Machine-learning estimates, not calculations

| Compound | Case | Method | Hopping barrier for long-range diffusion [eV] |
|---|---|---|---|
| 3C-SiC | interstitially diffusing N, q = -1 | estimated r2SCAN | 2.34 |